Values estimated by a neural network for known or invented materials (not simulated directly).

formula  symmetry  case  theory  remark  result
GaN  F-43m  interstitial N  ML-HSE  further charges may be stable  transition level above valence band (0/-1) 2.64 eV
face-centered cubic palladium  -  dilute Rh impurity  ML-r²SCAN  -  heat of solution from its element 0.22 eV
interface between Na(110) and BaWO₄(101)  -  -  ML-r2SCAN+rVV10  this method failed a lab check  work of separation 0.39 J/m²
tetragonal V₅CrGa₂  I4/mmm  (0 0 1) face  an ML model of the study of adsorption in HSE06+D4 (starting from r2SCAN's structures)  -  adsorption energy of O by HSE06+D4 -2.73 eV
trigonal Sr₂SeO₃  P3m1  (O_Se + Se_O) defect complex, charge: 0  ML-r2SCAN+rVV10  -  energy to exchange two nearby atoms 4.10 eV
triclinic Li₄WO₅  P1̄  substitutional N impurity at the O site (N(O)), in the growth regime where the defect forms most readily  ML-r2SCAN with HSE06 band edges  further charges may be stable  formation energy with Fermi level in mid gap 1.60 eV
CaAl2O4  P21/c  Be on Al's site  an ML model of the study of a defect (r2SCAN, against HSE06's band edges)  further charges may be stable  defect's formation energy in mid-gap, under the growth that favours it 0.73 eV
interface between RuAl(110) and Ta₂O₅(100)  -  -  ML-r2SCAN+rVV10 with HSE06 band edges  -  electron barrier 1.03 eV
amorphous Ni71Zr15Hf14 oxide  -  -  ML-r2SCAN+rVV10  a learned potential made the glass  density 6.57 g/cm³
hexagonal LiHf₄B₆  P6̄m2  (213̄1) face  ML-r²SCAN  -  surface energy 2.42 J/m²
In  I4/mmm  dilute Si solute  ML-r²SCAN  -  heat of solution from its element 1.24 eV
tetragonal Ni₂Pt₃Ag₂  I4/mmm  -  ML-r²SCAN  -  predicted band gap 0.00 eV
monolayer GeSe on Mo(100)  -  -  ML-r2SCAN+rVV10 with HSE06 band edges  this method failed a lab check  electron barrier 1.01 eV
amorphous 61Ta₂O₅-23Al₂O₃-16La₂O₃ (mol%)  -  -  an ML model of a learned potential  -  density 6.09 g/cm³
orthorhombic Ba₃Hf₂O₇  Cmc2₁  -  ML-r²SCAN  -  static dielectric constant 27.6
interface between Sn(100) and PbWO₄(101)  -  -  ML-r2SCAN+rVV10  this method failed a lab check  work of separation 0.37 J/m²